Machine-learning estimates (not first-principles results).

ML-r2SCAN meta-GGA gives a-(Nb<sub>2</sub>O<sub>5</sub>)<sub>0.52</sub>(B<sub>2</sub>O<sub>3</sub>)<sub>0.48</sub> (remark: a learned potential made the glass) a total dielectric constant (electronic + ionic) of 12.